Surrogate-model predictions

Crystal & Method & Remark & Result \\
\hline
rhombohedral LaAlO$_{3}$(01-12) covered by V(110) & ML-predicted r2SCAN+rVV10 & this method failed a lab check: work of separation & work of interfacial separation 2.05 J/m² \\
Fm-3m LiI(100) on I-42d CuAlTe2(001) & ML-predicted r2SCAN+rVV10 & - & work of interfacial separation 0.19 J/m² \\
InTe(100) covered by Gd$_{2}$BiO$_{2}$(001) & ML-predicted r2SCAN+rVV10 & - & work of interfacial separation 1.83 J/m² \\
NbP(101) covered by Na(100) & ML-predicted r2SCAN+rVV10 & - & work of interfacial separation 1.65 J/m² \\
hexagonal Co(0001) covered by rock-salt NbN(100) & ML-predicted r2SCAN+rVV10 & - & work of interfacial separation 2.88 J/m² \\
Pm-3m BaMoO3(111) on F-43m SiGe(110) & ML-predicted r2SCAN+rVV10 & this method failed a lab check: work of separation & work of interfacial separation 2.76 J/m² \\
NbP(103) covered by NbAs(101) & ML-predicted r2SCAN+rVV10 & - & work of interfacial separation 2.21 J/m² \\
AlInAs$_{2}$(100) [zincblende (110)] covered by K$_{2}$MgH$_{4}$(001) & ML-predicted r2SCAN+rVV10 & - & work of interfacial separation 0.46 J/m² \\
CaSnF$_{6}$(01-12) covered by LaMg$_{3}$(111) & ML-predicted r2SCAN+rVV10 & this method failed a lab check: work of separation & work of interfacial separation 3.3 J/m² \\
NiSi(001) covered by TaP(001) & ML-predicted r2SCAN+rVV10 & - & work of interfacial separation 4.35 J/m² \\
KLuS$_{2}$(10-11) covered by Ag$_{3}$Sn(001) & ML-predicted r2SCAN+rVV10 & this method failed a lab check: work of separation & work of interfacial separation 0.46 J/m² \\
Sr$_{2}$PdO$_{3}$(001) covered by ZrGe(001) & ML-predicted r2SCAN+rVV10 & this method failed a lab check: work of separation & work of interfacial separation 1.73 J/m² \\
Ir$_{2}$Si(001) covered by NdPt$_{2}$(110) & ML-predicted r2SCAN+rVV10 & - & work of interfacial separation 3.8 J/m² \\
AgInSe$_{2}$(101) covered by NbSe$_{2}$(0001) & ML-predicted r2SCAN+rVV10 & this method failed a lab check: work of separation & work of interfacial separation 0.29 J/m² \\
Ir$_{2}$P(110) covered by Pt(100) & ML-predicted r2SCAN+rVV10 & - & work of interfacial separation 4.22 J/m² \\
RbLaO$_{2}$(0001) covered by Si(111) & ML-predicted r2SCAN+rVV10 & - & work of interfacial separation 0.5 J/m² \\
MnF$_{2}$(100) covered by Rb$_{2}$S(110) & ML-predicted r2SCAN+rVV10 & - & work of interfacial separation 0.74 J/m² \\
P63/mmc Mo2GaC(0001) on Fm-3m ThN(111) & ML-predicted r2SCAN+rVV10 & - & work of interfacial separation 3.67 J/m² \\
Al(001) on CaF2(111) (fluorite structure) & ML-predicted r2SCAN+rVV10 & this method failed a lab check: a work of adhesion's change between two substrates & work of separation (WoS) 0.3 J/m² \\
Immm V3B4(001) on P63/mmc InGaO3(10-12) & ML-predicted r2SCAN+rVV10 & this method failed a lab check: work of separation & work of interfacial separation 3.32 J/m² \\
Cmcm LaRh(001) on Fm-3m HoS(100) & ML-predicted r2SCAN+rVV10 & - & work of interfacial separation 1.49 J/m² \\
Ir(110) covered by TaB(001) & ML-predicted r2SCAN+rVV10 & - & work of interfacial separation 6.12 J/m² \\
R3c Ag3AsSe3(11-20) on Imma Zn2SnO4(100) [spinel (110)] & ML-predicted r2SCAN+rVV10 & - & work of interfacial separation 0.94 J/m² \\
Pbcn Rh2S3(100) on Pm-3m BaZrO3(110) & ML-predicted r2SCAN+rVV10 & - & work of interfacial separation 1.12 J/m² \\